Surrogate-model predictions

Within ML-predicted HSE, the complex formed by a Ca atom occupying a Hf lattice site and a Sc atom occupying a Hf lattice site in HfO2 in #29 (remark: shallow levels aren't counted) is found to have a transition level ε(-/3-) measured from the VBM of 1.53 eV.